Estimates for ideal, clean interfaces

| formula | method | remark | interfacial work of separation [J m-2] |
|---|---|---|---|
| film of cubic CuI(100) on orthorhombic BaGeO3(001) | ML-predicted r²SCAN+rVV10 | - | 0.5 |
| P4/mmm PdHg(110) on I-42d AgAlTe2(110) | ML-predicted r²SCAN+rVV10 | this method failed a lab check: work of separation | 0.9 |
| film of tetragonal Cr5B3(112) on rhombohedral HgIn(10-14) | ML-predicted r²SCAN+rVV10 | - | 2.7 |
| film of bcc Ta(100) on cubic MgAu(110) | ML-predicted r²SCAN+rVV10 | - | 2.9 |
| film of Ni(111) on ZnWO4(010) (wolframite structure) | ML-predicted r²SCAN+rVV10 | this method failed a lab check: a work of adhesion's change between two substrates | 1.2 |
| film of cubic SrHg(110) on fluorite-type PtIn2(110) | ML-predicted r²SCAN+rVV10 | - | 1.7 |
| Fm-3m Co(111) on F-43m BN(110) | ML-predicted r²SCAN+rVV10 | this method failed a lab check: work of separation | 2.1 |
| film of tetragonal WSi2(001) on hexagonal TaB2(0001) | ML-predicted r²SCAN+rVV10 | - | 4.6 |
| film of cubic TiIr3(100) on cubic Mo3Ge(100) | ML-predicted r²SCAN+rVV10 | - | 4.9 |
| film of hexagonal Zr(10-10) on cubic Mo3Ge(100) | ML-predicted r²SCAN+rVV10 | - | 4.8 |
| Pb(001) on BaO-ended BaSnO3(001) (cubic perovskite structure) | ML-predicted r²SCAN+rVV10 | this method failed a lab check: a work of adhesion's change between two substrates | 0.5 |
| P63/mmc Ru(10-11) on P21/c Pd7Se2(100) | ML-predicted r²SCAN+rVV10 | - | 3.7 |
| film of CsCl-type SmRh(110) on cubic AlP(110) | ML-predicted r²SCAN+rVV10 | this method failed a lab check: work of separation | 1.9 |
| Ama2 Sr2SnS4(010) on Pnma ThS2(011) | ML-predicted r²SCAN+rVV10 | - | 0.9 |
| Ti(0001) on VSi2(0001) (C40 structure) | ML-predicted r²SCAN+rVV10 | this method has passed no lab check, and failed one on pairs that react | 4.7 |
| film of trigonal Ti6O(10-10) on C15 MgCu2(100) | ML-predicted r²SCAN+rVV10 | - | 3.6 |
| P63/mcm Y5Si3(10-10) on Fm-3m Cu(110) | ML-predicted r²SCAN+rVV10 | - | 3.1 |
| Pm-3m Ti3AlC(110) on P63/mmc Ti3Al(0001) | ML-predicted r²SCAN+rVV10 | - | 4 |
| film of cubic NiAl(110) on AlB2-type YSi2(11-20) | ML-predicted r²SCAN+rVV10 | - | 2.1 |
| film of monoclinic Nb2Se3(10-1) on cubic LiZn(110) | ML-predicted r²SCAN+rVV10 | - | 1.1 |
| Pm-3m LaZn(100) on Fm-3m Ag(111) | ML-predicted r²SCAN+rVV10 | - | 2.1 |
| R-3m NaRhO2(10-14) on F-43m YNiBi(110) | ML-predicted r²SCAN+rVV10 | - | 2 |
| film of orthorhombic LaGaO3(100) on monoclinic Ga2Se3(010) | ML-predicted r²SCAN+rVV10 | - | 1.1 |
| film of L12 VIr3(110) on TiO2(112) (I41/amd) | ML-predicted r²SCAN+rVV10 | this method failed a lab check: work of separation | 1.9 |
| film of cubic Ge(111) on orthorhombic antiperovskite Sr3SiO(001) | ML-predicted r²SCAN+rVV10 | - | 1.6 |
| film of tetragonal Hf3Te2(001) on kesterite Cu2ZnSnS4(100) | ML-predicted r²SCAN+rVV10 | this method failed a lab check: work of separation | 0.6 |
| film of Pb(111) on BaO(001) (rock salt structure) | ML-predicted r²SCAN+rVV10 | this method failed a lab check: a work of adhesion's change between two substrates | 0.6 |
| film of B2 HoMg(110) on tetragonal Ir3Si(101) | ML-predicted r²SCAN+rVV10 | - | 4.1 |
| film of rhombohedral Bi(01-12) on hexagonal Ta5N6(10-10) | ML-predicted r²SCAN+rVV10 | - | 2.1 |
| film of MAX-phase Ti2GaN(10-10) on tetragonal TiAl3(001) | ML-predicted r²SCAN+rVV10 | - | 2.1 |
| I4/mmm TiAl3(101) on P2/c GdTaO4(010) | ML-predicted r²SCAN+rVV10 | this method failed a lab check: work of separation | 1.6 |
| Y(0001) on SnO(001) (litharge structure) | ML-predicted r²SCAN+rVV10 | this method failed a lab check: a work of adhesion's change between two substrates | 1.1 |